tetragonal Cu2PGaS4 (space group I-42m, No. 121) (temperature: 300) was studied in ML-r2SCAN, where its mean lattice thermal conductivity with one isotope of each element at 300 K by the Boltzmann equation in r2SCAN equals 7.0 W/(m K).